Machine-learning estimates, not calculations

ML-HSE06 run on zinc-blende SiGe (space group F-43m), carbon–gallium complex (C_Si–Ga_Si), ordered alloy phase finished: binding energy of the complex (neutral pair from neutral constituents, energy cost of separating the pair) = 0.09 eV
ML-estimated HSE06 run on hafnon (HfSiO4), nitrogen–sodium complex (N_O–Na_i) finished: binding energy of the complex (EF at the VBM, energy cost of separating the pair) = -1.35 eV